Values estimated by a neural network for possibly hypothetical materials.

| formula | symmetry | method | remark | predicted energy gap [eV] |
|---|---|---|---|---|
| tetragonal Sc4Mg3Zr | P-4m2, No. 115 | ML-HSE06 | - | 0.00 |
| TiTcAs | P63mc | ML-HSE06 | - | 0.00 |
| triclinic C8H10CoN4O6S2 | P-1, No. 2 | ML-HSE06 | - | 3.46 |
| tetragonal NdMnO4 | I41/amd, No. 141 | ML-HSE06 | 4f levels left out | 3.08 |
| tetragonal Rb2BaNp2S7 | I4/mmm, No. 139 | ML-HSE06 | - | 1.09 |
| monoclinic LaCoF7 | P21/c, No. 14 | ML-HSE06 | - | 3.74 |
| Ge5Se4S | C2/m | ML-HSE06 | - | 0.05 |
| trigonal Sr5La2Te8 | P-3m1, No. 164 | ML-G0W0 with spin-orbit coupling | - | 2.35 |
| tetragonal FrGaTe2 | I4/mcm, No. 140 | ML-DD-RSH-CAM with spin-orbit coupling | - | 1.87 |
| trigonal BaMnF6 | P-31c, No. 163 | ML-HSE06 | - | 5.54 |
| orthorhombic NiSe2O3F4 | Pmn21, No. 31 | ML-HSE06+D3 | - | 5.19 |
| monoclinic LiMg4RhF12 | P21/c, No. 14 | ML-HSE06 | - | 4.44 |
| cubic ScIn7Al24P32 | P-43m, No. 215 | an ML model of an optimally tuned hybrid with spin-orbit coupling | - | 2.58 |
| monoclinic SrNi3Ge2S6 | P21/c, No. 14 | ML-HSE06+D3 | - | 1.95 |
| monoclinic FeInIrS5 | P2/m, No. 10 | ML-HSE06 | - | 1.21 |
| monoclinic Rb2CeU2Se6 | C2/m, No. 12 | ML-HSE06 | - | 0.36 |
| triclinic Y6N | P1, No. 1 | ML-HSE06 | - | 0.00 |
| orthorhombic Hf2N2Te | Immm, No. 71 | ML-HSE06 | - | 1.77 |
| tetragonal HoNiSiH | P4/nmm, No. 129 | ML-HSE06 | 4f levels left out | 0.00 |
| monoclinic NaMoBr6 | C2/c, No. 15 | ML-HSE06 | - | 0.72 |
| Ba2SnTe | Cmcm | ML-HSE06 | - | 0.00 |
| Hf8Sn7GeO32 | Cm | ML-HSE06 | - | 4.38 |
| monoclinic CsRbAs2S4 | C2, No. 5 | ML-HSE06 | - | 2.71 |
| KZr2AgF10 | P21212 | ML-HSE06 | - | 5.62 |